# A fitted model's guesses for materials that may not exist (not simulated directly)

Within ML-r²SCAN with HSE06 band edges, a vacancy on the O sublattice (V_O) in scandium tantalate in #30 (remark: further charges may be stable) is found to have an ε(0/+) − Ev of 4.25 eV. Within ML-HSE06, a Te-on-As substitution (Te_As) in Li3As14 in #14 (remark: further charges may be stable) is found to have an ε(0/+) − Ev of 1.22 eV. A Sb-on-Ge substitution (Sb_Ge) in germanium tetrafluoride in #139 was studied in ML-HSE06 (remark: further charges may be stable), where its ε(0/+) − Ev equals 4.75 eV. Within ML-HSE06, interstitial O in Sr2BiOsO6 in C2/m (remark: further charges may be stable) is found to have an ε(0/+) − Ev of 0.30 eV. Within ML-HSE06, a S antisite on the Rb site (S_Rb) in RbTlY2S4 in #187 (remark: further charges may be stable) is found to have an ε(0/+) − Ev of 0.51 eV. Se on In's site in Ba5In2Se6 in R-3m was studied in ML-r²SCAN+rVV10 with HSE06 band edges (remark: further charges may be stable), where its ε(0/+) − Ev equals 0.39 eV. A native O interstitial (O_i) in spinel ZnSc2O4 was studied in ML-r²SCAN with HSE06 band edges (remark: further charges may be stable), where its ε(0/+) − Ev equals 1.05 eV. A N-on-O substitution (N_O) in NaCaSiO3(OH) in #4 was studied in ML-r²SCAN with HSE06 band edges (remark: further charges may be stable), where its ε(0/+) − Ev equals 1.76 eV. Within ML-HSE06, a native O interstitial (O_i) in Ca2BeO3 in #44 (remark: further charges may be stable) is found to have an ε(0/+) − Ev of 0.36 eV. Within ML-r²SCAN with HSE06 band edges, Sn on In's site in In6WO12 in R-3 (remark: further charges may be stable) is found to have an ε(0/+) − Ev of 3.59 eV. Within ML-HSE06, Zn on Ag's site in Ag2ZnSiTe4 in I-42m (remark: further charges may be stable) is found to have an ε(0/+) − Ev of 0.97 eV. Within ML-DD-RSH-CAM, a Sc-on-Mg substitution (Sc_Mg) in magnesium carbonate in #167 (remark: further charges may be stable) is found to have an ε(0/+) − Ev of 7.53 eV. Within ML-DD-RSH-CAM, F vacancy in AgMgF5 in C2/c (remark: further charges may be stable) is found to have an ε(0/+) − Ev of 2.95 eV. Within ML-HSE06, a Zr-on-Y substitution (Zr_Y) in GdYO3 in #62 (remark: further charges may be stable) is found to have an ε(0/+) − Ev of 5.12 eV. Within ML-HSE06, O vacancy in Nb2O5 in C2/c (remark: further charges may be stable) is found to have an ε(0/+) − Ev of 3.83 eV. A S-on-Ge substitution (S_Ge) in germanium nitride in #176 was studied in ML-r²SCAN with HSE06 band edges (remark: further charges may be stable), where its ε(0/+) − Ev equals 1.68 eV. Within ML-HSE06, a Cr-on-Cu substitution (Cr_Cu) in Cu2InAlTe4 in #121 (remark: further charges may be stable) is found to have an ε(0/+) − Ev of 0.39 eV. Within ML-HSE06, a Si-on-Tl substitution (Si_Tl) in NbTl4V3Ge2Te2S8 in #2 (remark: further charges may be stable) is found to have an ε(0/+) − Ev of 0.75 eV. Interstitial Be in Rb4Be3H10 in Cmce was studied in ML-HSE06 (remark: further charges may be stable), where its ε(0/+) − Ev equals 3.27 eV. Interstitial N in Cs2AlRe(CN)6 in Fm-3m was studied in ML-r²SCAN+rVV10 with HSE06 band edges (remark: further charges may be stable), where its ε(0/+) − Ev equals 0.85 eV. Ag on Be's site in Be2C in Fm-3m was studied in ML-HSE06 (remark: further charges may be stable), where its ε(0/+) − Ev equals 0.03 eV. A Co-on-Ga substitution (Co_Ga) in chalcopyrite GaInSb2 was studied in ML-HSE06 (remark: further charges may be stable), where its ε(0/+) − Ev equals 0.01 eV. Within ML-HSE06, interstitial Se in SrCaSe2 in P4/nmm (remark: further charges may be stable) is found to have an ε(0/+) − Ev of 0.28 eV. Substitutional N (N_Si) in silicon in #227 was studied in ML-HSE06 (remark: further charges may be stable), where its ε(0/+) − Ev equals 0.44 eV. Within ML-HSE06, Sr on Ba's site in Ba2CaWO6 in P-1 (remark: further charges may be stable) is found to have an ε(0/+) − Ev of 0.87 eV. Si on Ca's site in Ca5Fe2(CO3)8 in P1 was studied in ML-DD-RSH-CAM (remark: further charges may be stable), where its ε(0/+) − Ev equals 4.06 eV. Within ML-HSE06, a native O interstitial (O_i) in tetragonal Nd2MoO6 in #142 (remark: further charges may be stable; 4f levels left out) is found to have an ε(0/+) − Ev of 0.91 eV. Within ML-HSE06, a vacancy on the Ba sublattice (V_Ba) in Cs2BaSiO4 in #14 (remark: further charges may be stable) is found to have an ε(0/+) − Ev of 0.47 eV. Within ML-HSE06, a H-on-O substitution (H_O) in BaMgO2 in #63 (remark: further charges may be stable) is found to have an ε(0/+) − Ev of 4.06 eV. Within ML-DD-RSH-CAM, O on P's site in IrPTe in Pbca (remark: further charges may be stable) is found to have an ε(0/+) − Ev of 0.92 eV. Al on P's site in SnHPO4 in P21/c was studied in ML-HSE06 (remark: further charges may be stable), where its ε(0/+) − Ev equals 0.50 eV. A Cl-on-Se substitution (Cl_Se) in indium monoselenide in #12 was studied in ML-r²SCAN+rVV10 with HSE06 band edges (remark: further charges may be stable), where its ε(0/+) − Ev equals 1.56 eV.